# Predictions of a model fitted to DFT for real and hypothetical materials (not first-principles results)

With an ML model of a dielectric-dependent hybrid+SOC, we obtain for the β-(AlₓGa₁₋ₓ)₂O₃ (x = 0.375)/β-AlGaO₃ interface, coherently strained to (001)-oriented β-Al₁.₂₅In₀.₅Ga₀.₂₅O₃ (remark: this method failed a lab check) a conduction band lineup (β-AlGaO₃ measured from β-Al₀.₇₅Ga₁.₂₅O₃) of 0.26 eV.
With an ML model of a dielectric-dependent hybrid+SOC, we obtain for PbTiO3/Sr0.5Pb0.5TiO3 on NdScO3(001) (remark: this method failed a lab check) a conduction band lineup (Sr₀.₅Pb₀.₅TiO₃ measured from PbTiO₃) of 0.10 eV.
Calculations on the LaGaO₃/SrHfO₃ interface, coherently strained to (001)-oriented CaZr₀.₅Ge₀.₅O₃ with an ML model of a dielectric-dependent hybrid+SOC (remark: this method failed a lab check) yield a conduction band lineup (SrHfO₃ measured from LaGaO₃) of 0.18 eV.
With an ML model of a dielectric-dependent hybrid+SOC, we obtain for the β-Al₁.₂₅In₀.₂₅Ga₀.₅O₃/β-Al₁.₂₅In₀.₅Ga₀.₂₅O₃ interface, coherently strained to (010)-oriented β-Ga₂O₃ (remark: this method failed a lab check) a conduction band lineup (β-Al₁.₂₅In₀.₅Ga₀.₂₅O₃ measured from β-Al₁.₂₅In₀.₂₅Ga₀.₅O₃) of -0.35 eV.
With an ML model of a dielectric-dependent hybrid+SOC, we obtain for Sr0.5Pb0.5ZrO3/Ba0.5Ca0.5ZrO3 on K0.5Ag0.5TaO3(001) (remark: this method failed a lab check) a conduction band lineup (Ba₀.₅Ca₀.₅ZrO₃ measured from Sr₀.₅Pb₀.₅ZrO₃) of 0.06 eV.
Calculations on the BaₓCa₁₋ₓHfO₃ (x = 0.5)/PbTiO₃ interface, coherently strained to (001)-oriented SrHf₀.₅Ge₀.₅O₃ with an ML model of a dielectric-dependent hybrid+SOC (remark: this method failed a lab check) yield a conduction band lineup (PbTiO₃ measured from Ba₀.₅Ca₀.₅HfO₃) of -2.10 eV.
With an ML model of a dielectric-dependent hybrid+SOC, we obtain for the BaₓCa₁₋ₓHfO₃ (x = 0.5)/SrSnO₃ interface, coherently strained to (001)-oriented AgNbO₃ (remark: this method failed a lab check) a conduction band lineup (SrSnO₃ measured from Ba₀.₅Ca₀.₅HfO₃) of -1.69 eV.
Calculations on the Ba₀.₅Sr₀.₅Sn₀.₂₅Ge₀.₇₅O₃/SrTiO₃ interface, coherently strained to (001)-oriented KTaO₃ with an ML model of a dielectric-dependent hybrid+SOC (remark: this method failed a lab check) yield a conduction band lineup (SrTiO₃ measured from Ba₀.₅Sr₀.₅Sn₀.₂₅Ge₀.₇₅O₃) of 1.59 eV.
With an ML model of a dielectric-dependent hybrid+SOC, we obtain for the BaSnₓTi₁₋ₓO₃ (x = 0.5)/BiScO₃ interface, coherently strained to (001)-oriented KTaO₃ (remark: this method failed a lab check) a conduction band lineup (BiScO₃ measured from BaSn₀.₅Ti₀.₅O₃) of -0.33 eV.
Calculations on NaNbO3/CaZrO3 on KTa0.25Nb0.75O3(001) with an ML model of a dielectric-dependent hybrid+SOC (remark: this method failed a lab check) yield a conduction band lineup (CaZrO₃ measured from NaNbO₃) of 2.51 eV.
With an ML model of a dielectric-dependent hybrid+SOC, we obtain for the SrSnO₃/SrHfO₃ interface, coherently strained to (001)-oriented KTaO₃ (remark: this method failed a lab check) a conduction band lineup (SrHfO₃ measured from SrSnO₃) of 2.09 eV.
With an ML model of a dielectric-dependent hybrid+SOC, we obtain for K0.5Ag0.5TaO3/LaScO3 on NdGaO3(001) (remark: this method failed a lab check) a conduction band lineup (LaScO₃ measured from K₀.₅Ag₀.₅TaO₃) of 2.54 eV.
Calculations on the PbSnO₃/SrZrO₃ interface, coherently strained to (001)-oriented KTaO₃ with an ML model of a dielectric-dependent hybrid+SOC (remark: this method failed a lab check) yield a conduction band lineup (SrZrO₃ measured from PbSnO₃) of 1.84 eV.
With an ML model of a dielectric-dependent hybrid+SOC, we obtain for the β-(AlₓIn₁₋ₓ)₂O₃ (x = 0.75)/β-(AlₓGa₁₋ₓ)₂O₃ (x = 0.625) interface, coherently strained to (010)-oriented β-Ga₂O₃ (remark: this method failed a lab check) a conduction band lineup (β-Al₁.₂₅Ga₀.₇₅O₃ measured from β-Al₁.₅In₀.₅O₃) of 0.49 eV.
With an ML model of a dielectric-dependent hybrid+SOC, we obtain for β-Al0.5In0.5GaO3/β-Al1.5Ga0.5O3 on β-Al1.5In0.25Ga0.25O3(001) (remark: this method failed a lab check) a conduction band lineup (β-Al₁.₅Ga₀.₅O₃ measured from β-Al₀.₅In₀.₅GaO₃) of 1.44 eV.
With an ML model of a dielectric-dependent hybrid+SOC, we obtain for the β-(InₓGa₁₋ₓ)₂O₃ (x = 0.25)/β-AlInₓGa₁₋ₓO₃ (x = 0.5) interface, coherently strained to (001)-oriented β-Al₁.₅In₀.₅O₃ (remark: this method failed a lab check) a conduction band lineup (β-AlIn₀.₅Ga₀.₅O₃ measured from β-In₀.₅Ga₁.₅O₃) of 0.45 eV.
With an ML model of a dielectric-dependent hybrid+SOC, we obtain for the AgNbO₃/LaScO₃ interface, coherently strained to (001)-oriented Ba₀.₅Sr₀.₅HfO₃ (remark: this method failed a lab check) a conduction band lineup (LaScO₃ measured from AgNbO₃) of 3.05 eV.
Calculations on the β-(InₓGa₁₋ₓ)₂O₃ (x = 0.25)/β-AlₓIn₁₋ₓGaO₃ (x = 0.75) interface, coherently strained to (001)-oriented β-Al₁.₂₅In₀.₅Ga₀.₂₅O₃ with an ML model of a dielectric-dependent hybrid+SOC (remark: this method failed a lab check) yield a conduction band lineup (β-Al₀.₇₅In₀.₂₅GaO₃ measured from β-In₀.₅Ga₁.₅O₃) of 0.76 eV.
With an ML model of a dielectric-dependent hybrid+SOC, we obtain for the AgTaO₃/La₀.₅Y₀.₅Al₀.₂₅Sc₀.₇₅O₃ interface, coherently strained to (001)-oriented KNbO₃ (remark: this method failed a lab check) a conduction band lineup (La₀.₅Y₀.₅Al₀.₂₅Sc₀.₇₅O₃ measured from AgTaO₃) of 2.51 eV.
Calculations on the YₓBi₁₋ₓScO₃ (x = 0.5)/PbSnO₃ interface, coherently strained to (001)-oriented BaHf₀.₅Sn₀.₅O₃ with an ML model of a dielectric-dependent hybrid+SOC (remark: this method failed a lab check) yield a conduction band lineup (PbSnO₃ measured from Y₀.₅Bi₀.₅ScO₃) of -1.23 eV.
With an ML model of a dielectric-dependent hybrid+SOC, we obtain for SrHf0.25Sn0.75O3/BaTiO3 on SrZrO3(001) (remark: this method failed a lab check) a conduction band lineup (BaTiO₃ measured from SrHf₀.₂₅Sn₀.₇₅O₃) of -1.13 eV.
With an ML model of a dielectric-dependent hybrid+SOC, we obtain for the CaZrO₃/KTaO₃ interface, coherently strained to (001)-oriented SrTiO₃ (remark: this method failed a lab check) a conduction band lineup (KTaO₃ measured from CaZrO₃) of -2.28 eV.
With an ML model of a dielectric-dependent hybrid+SOC, we obtain for the PbZrₓTi₁₋ₓO₃ (x = 0.25)/BiLuO₃ interface, coherently strained to (001)-oriented GdScO₃ (remark: this method failed a lab check) a conduction band lineup (BiLuO₃ measured from PbZr₀.₂₅Ti₀.₇₅O₃) of 1.36 eV.
Calculations on the PbHfₓSn₁₋ₓO₃ (x = 0.75)/LaAlₓY₁₋ₓO₃ (x = 0.25) interface, coherently strained to (001)-oriented Ba₀.₅Pb₀.₅Hf₀.₇₅Sn₀.₂₅O₃ with an ML model of a dielectric-dependent hybrid+SOC (remark: this method failed a lab check) yield a conduction band lineup (LaAl₀.₂₅Y₀.₇₅O₃ measured from PbHf₀.₇₅Sn₀.₂₅O₃) of 2.51 eV.
With an ML model of a dielectric-dependent hybrid+SOC, we obtain for β-Al0.25In0.25Ga1.5O3/β-In0.25Ga1.75O3 on β-Al0.25Ga1.75O3(010) (remark: this method failed a lab check) a conduction band lineup (β-In₀.₂₅Ga₁.₇₅O₃ measured from β-Al₀.₂₅In₀.₂₅Ga₁.₅O₃) of -0.23 eV.
With an ML model of a dielectric-dependent hybrid+SOC, we obtain for BaSnO3/KNb0.5Sb0.5O3 on LaScO3(001) (remark: this method failed a lab check) a conduction band lineup (KNb₀.₅Sb₀.₅O₃ measured from BaSnO₃) of 0.92 eV.
With an ML model of a dielectric-dependent hybrid+SOC, we obtain for SrSnO3/Ba0.5Pb0.5SnO3 on SrTiO3(001) (remark: this method failed a lab check) a conduction band lineup (Ba₀.₅Pb₀.₅SnO₃ measured from SrSnO₃) of -0.67 eV.
Calculations on the β-Al₀.₂₅In₀.₅Ga₁.₂₅O₃/β-Ga₂O₃ interface, coherently strained to (010)-oriented β-Al₀.₅Ga₁.₅O₃ with an ML model of a dielectric-dependent hybrid+SOC (remark: this method failed a lab check) yield a conduction band lineup (β-Ga₂O₃ measured from β-Al₀.₂₅In₀.₅Ga₁.₂₅O₃) of 0.36 eV.
With an ML model of a dielectric-dependent hybrid+SOC, we obtain for the β-Al₀.₂₅In₀.₂₅Ga₁.₅O₃/β-(AlₓGa₁₋ₓ)₂O₃ (x = 0.25) interface, coherently strained to (−201)-oriented β-Al₀.₂₅Ga₁.₇₅O₃ (remark: this method failed a lab check) a conduction band lineup (β-Al₀.₅Ga₁.₅O₃ measured from β-Al₀.₂₅In₀.₂₅Ga₁.₅O₃) of 0.26 eV.
With an ML model of a dielectric-dependent hybrid+SOC, we obtain for the β-Al₀.₂₅In₀.₂₅Ga₁.₅O₃/β-(AlₓGa₁₋ₓ)₂O₃ (x = 0.625) interface, coherently strained to (010)-oriented β-Al₀.₅Ga₁.₅O₃ (remark: this method failed a lab check) a conduction band lineup (β-Al₁.₂₅Ga₀.₇₅O₃ measured from β-Al₀.₂₅In₀.₂₅Ga₁.₅O₃) of 1.37 eV.
With an ML model of a dielectric-dependent hybrid+SOC, we obtain for the β-Al₀.₇₅In₀.₅Ga₀.₇₅O₃/β-Al₁.₂₅In₀.₂₅Ga₀.₅O₃ interface, coherently strained to (010)-oriented β-Al₀.₇₅In₀.₂₅GaO₃ (remark: this method failed a lab check) a conduction band lineup (β-Al₁.₂₅In₀.₂₅Ga₀.₅O₃ measured from β-Al₀.₇₅In₀.₅Ga₀.₇₅O₃) of 0.80 eV.
With an ML model of a dielectric-dependent hybrid+SOC, we obtain for SrSnO3/K0.5Ag0.5NbO3 on LaAl0.25Sc0.75O3(001) (remark: this method failed a lab check) a conduction band lineup (K₀.₅Ag₀.₅NbO₃ measured from SrSnO₃) of -0.82 eV.